Q: What does ML-r2SCAN+rVV10 give for RuAg3Cl6 (R-3, rhombohedral)?
A: The mh* is 3.6 m0.

Task: estimate the ML-r2SCAN result for V2Sr5SeS9 (P-3m1, trigonal).
Answer: lattice contribution to the thermal conductivity at 300 K (directional average, single isotope per element, r2SCAN + BTE) 0.83 W m-1 K-1

Q: What does ML-r2SCAN+rVV10 give for Ba4MgTeO8 (Cmmm)?
A: The conduction-band effective mass is 0.59 m0.

Q: What does ML-r2SCANh give for BiSO3F (P21/m, monoclinic)?
A: The predicted Eg is 4.65 eV.

Q: What does ML-r2SCAN+rVV10 give for the NiSi2(110)–α-In2Se3 monolayer (tetrahedral In down) interface?
A: The unrelaxed separation energy per unit area is 0.33 J m⁻².

Q: What does ML-HSE06 give for the (011) surface of RbV3O8 (Cmcm) (from the bulk band edges)?
A: The ionization potential (IP) is 8.68 eV.

Task: estimate the ML-r2SCAN result for MoCa3N3 (Cmcm, orthorhombic).
Answer: bulk modulus 91 GPa

Task: estimate the ML-r2SCAN+D3 result for amorphous Ga15Ta5Ge55S25 (remark: a learned potential made the glass).
Answer: form. energy -0.28 eV/atom

Q: What does ML-r2SCAN with HSE06 band edges give for the interface between Mg3La and ZnO(0001) (remark: this method failed a lab check)?
A: The Schottky barrier to the conduction band is -0.21 eV.

Task: estimate the ML-r2SCAN result for the (001) facet of TaRbSb2O6 (Pmm2, orthorhombic).
Answer: surface energy σ 0.28 J m⁻²

Task: estimate the ML-r2SCAN result for Pt2PdCu (C2/m, monoclinic).
Answer: heat of formation -0.11 eV/atom

Task: estimate the ML-HSE06 result for La6Ta4TeSe3N10 (P-1).
Answer: heat of formation -1.58 eV/atom

Task: estimate the ML-r2SCAN+U result for Mn2Mg3Ge3F26 (F-43m, cubic).
Answer: heat of formation -2.89 eV/atom

Task: estimate the ML-r2SCAN+rVV10 with HSE06 band edges result for Pm-3m ScAl3(110) on F-43m GaAs(110), fit 2 (remark: this method failed a lab check).
Answer: Schottky barrier to the conduction band 0.82 eV

Q: What does ML-r2SCAN+rVV10 give for amorphous Mg46Se54 (remark: a learned potential made the glass)?
A: The Young modulus is 43.9 GPa.

Task: estimate the ML-r2SCAN+rVV10 result for the trigonal Mg3Sb2(0001)/orthorhombic Cs2P3(111) interface (remark: this method failed a lab check).
Answer: work of separation per unit area 0.53 J m⁻²

Task: estimate the ML-r2SCAN+rVV10 result for a-In–Ge–Se (18 at.% In, 17 at.% Ge and 65 at.% Se) (remark: a learned potential made the glass).
Answer: energy of formation from the elements -0.35 eV/atom

Q: What does ML-r2SCAN give for Ti3Co on amorphous ZrO2 (remark: a learned potential made the glass)?
A: The unrelaxed interfacial separation energy per unit area is 4.21 J m⁻².

Q: What does ML-r2SCAN give for the (10-12) facet of La4SrSi3O13 (P63, hexagonal)?
A: The surface energy σ is 1.17 J m⁻².

Q: What does ML-r2SCANh give for Zn2BeP6 (P-3m1, trigonal)?
A: The predicted Eg is 0.74 eV.

Q: What does ML-r2SCAN give for the (010) facet of CaK4P14 (P1, triclinic)?
A: The ionization potential (IP) is 4.04 eV.

Task: estimate the ML-r2SCAN+U result for a neutral O vacancy in Mn2BiCr3O8 (R-3m) (O-rich).
Answer: E_f 4.69 eV

Task: estimate the ML-r2SCAN+rVV10 result for CrTeIrS (R-3m).
Answer: G 31.6 GPa

Task: estimate the ML model of a dielectric-dependent hybrid+SOC result for the junction between β-Al1.5In0.25Ga0.25O3 and β-(AlxGa1−x)2O3 (x = 0.375) on β-AlGaO3(010) (remark: this method failed a lab check).
Answer: conduction band offset ΔEc (positive if lower in β-Al1.5In0.25Ga0.25O3) -0.14 eV